Surrogate-model predictions for known or invented materials.

InAs/AlP heterostructure on a (001) InP substrate by ML-HSE06+SOC (remark: this method failed a lab check) => electron barrier from the first layer into the second 0.44 eV
single-layer ZrSe2 contacted by TaSe2 by ML-r²SCAN+rVV10 with HSE06 band edges (remark: this method failed a lab check) => electron barrier 0.64 eV
La3Ga3Al (C2/m, #12) by ML-r2SCAN => predicted band gap 0.00 eV
Pb3Zr2SnO9 (Cm) by ML-r2SCAN => electronic permittivity 5.44
Fm-3m NaBr(100) on P63mc GaN(0001)A, fit 2 by ML-r²SCAN+rVV10 with HSE06 band edges => valence offset (film less substrate) -1.04 eV
arsenic-selenium glass (39 at.% As and 61 at.% Se) by an ML model of a learned potential => density 4.23 g/cm³
amorphous Sb48Se39S13 by ML-r²SCAN+rVV10 (remark: a learned potential made the glass) => formation energy -0.13 eV/atom
Sn17.7Al12.4Ge5.3O64.6 glass by ML-r²SCAN+rVV10 (remark: a learned potential made the glass) => formation energy -2.18 eV/atom